Machine-learning estimates for possibly hypothetical materials (not simulated directly)

When the largely disordered Zn/a-Al<sub>2</sub>O<sub>3</sub> interface, with 7 O/nm² at the interface is calculated with ML-r2SCAN (remark: a learned potential made the glass), the work of separation with slabs frozen at the interface geometry is 2.93 J/m2.
When the largely disordered ReRu/a-HfO<sub>2</sub> interface, with 4.5 O/nm² at the interface is calculated with ML-r2SCAN (remark: a learned potential made the glass), the work of separation with slabs frozen at the interface geometry is 2.20 J/m2.
We ran ML-r2SCAN on the crystalline CuIr/a-HfO<sub>2</sub> interface, with 7 O/nm² at the interface (remark: a learned potential made the glass) and found that its work of separation with slabs frozen at the interface geometry is 1.96 J/m2.
We ran ML-r2SCAN on the Zn<sub>3</sub>Cu/a-ZrO<sub>2</sub> interface (remark: a learned potential made the glass) and found that its work of separation with slabs frozen at the interface geometry is 0.85 J/m2.
We ran ML-r2SCAN on the Ni<sub>3</sub>Bi/a-Al<sub>2</sub>O<sub>3</sub> interface (remark: a learned potential made the glass) and found that its work of separation with slabs frozen at the interface geometry is 0.21 J/m2.
We ran ML-r2SCAN on the crystalline IrNi/a-HfO<sub>2</sub> interface, with 7 O/nm² at the interface (remark: a learned potential made the glass) and found that its work of separation with slabs frozen at the interface geometry is 1.83 J/m2.
We ran ML-r2SCAN on the OsSr/a-Al<sub>2</sub>O<sub>3</sub> interface (remark: a learned potential made the glass) and found that its work of separation with slabs frozen at the interface geometry is 1.96 J/m2.
When the RuTa/a-Al<sub>2</sub>O<sub>3</sub> interface, with 2 O/nm² at the interface is calculated with ML-r2SCAN (remark: a learned potential made the glass), the work of separation with slabs frozen at the interface geometry is 2.66 J/m2.
When the crystalline MoN/a-HfSiO<sub>4</sub> interface is calculated with ML-r2SCAN (remark: a learned potential made the glass), the work of separation with slabs frozen at the interface geometry is 1.39 J/m2.
When the W<sub>3</sub>Nb/a-ZrO<sub>2</sub> interface is calculated with ML-r2SCAN (remark: a learned potential made the glass), the work of separation with slabs frozen at the interface geometry is 3.28 J/m2.
We ran ML-r2SCAN on Nb3Lu on amorphous ZrO2 (remark: a learned potential made the glass) and found that its work of separation with slabs frozen at the interface geometry is 3.97 J/m2.
When the In<sub>3</sub>V/a-HfO<sub>2</sub> interface is calculated with ML-r2SCAN (remark: a learned potential made the glass), the work of separation with slabs frozen at the interface geometry is 0.68 J/m2.
We ran ML-r2SCAN on MoSi on amorphous Al2O3 (remark: a learned potential made the glass) and found that its work of separation with slabs frozen at the interface geometry is 1.13 J/m2.
When the InTa/a-HfO<sub>2</sub> interface is calculated with ML-r2SCAN (remark: a learned potential made the glass), the work of separation with slabs frozen at the interface geometry is 0.67 J/m2.
When the RuTi/a-Al<sub>2</sub>O<sub>3</sub> interface, with 7 O/nm² at the interface is calculated with ML-r2SCAN (remark: a learned potential made the glass), the work of separation with slabs frozen at the interface geometry is 2.83 J/m2.
We ran ML-r2SCAN on the crystalline Zr<sub>3</sub>Mo/a-HfO<sub>2</sub> interface (remark: a learned potential made the glass) and found that its work of separation with slabs frozen at the interface geometry is 3.67 J/m2.
We ran ML-r2SCAN on OsTi on amorphous HfSiO4 with 7 O/nm² between them (remark: a learned potential made the glass) and found that its work of separation with slabs frozen at the interface geometry is 2.20 J/m2.
We ran ML-r2SCAN on the Pb<sub>3</sub>Ni/a-Al<sub>2</sub>O<sub>3</sub> interface, with 2 O/nm² at the interface (remark: a learned potential made the glass) and found that its work of separation with slabs frozen at the interface geometry is 1.06 J/m2.
We ran ML-r2SCAN on the Re/a-HfSiO<sub>4</sub> interface, with 7 O/nm² at the interface (remark: a learned potential made the glass) and found that its work of separation with slabs frozen at the interface geometry is 1.12 J/m2.
When the LuMo/a-SiO<sub>2</sub> interface is calculated with ML-r2SCAN (remark: a learned potential made the glass), the work of separation with slabs frozen at the interface geometry is 2.70 J/m2.
We ran ML-r2SCAN on the largely disordered Zr<sub>3</sub>Ca/a-HfO<sub>2</sub> interface, with 4.5 O/nm² at the interface (remark: a learned potential made the glass) and found that its work of separation with slabs frozen at the interface geometry is 3.67 J/m2.
We ran ML-r2SCAN on the PtN/a-ZrO<sub>2</sub> interface, with 4.5 O/nm² at the interface (remark: a learned potential made the glass) and found that its work of separation with slabs frozen at the interface geometry is 3.09 J/m2.
When Pt3Mg on amorphous HfO2 with 2 O/nm² between them is calculated with ML-r2SCAN (remark: a learned potential made the glass), the work of separation with slabs frozen at the interface geometry is 2.86 J/m2.
We ran ML-r2SCAN on Sb3Au on amorphous HfSiO4 (remark: a learned potential made the glass) and found that its work of separation with slabs frozen at the interface geometry is 0.20 J/m2.